Estimates from a network trained on simulations for possibly hypothetical materials:

1. bismuth(0001)–palladium monosilicide (011) (MnP structure) interface: ML-r²SCAN+rVV10 (remark: this method failed a lab check) equilibrium contact angle 0 deg
2. AlSr3As3 (Pnma, No. 62): ML-r²SCAN predicted direct-gap volume deformation potential a_V 1.39 eV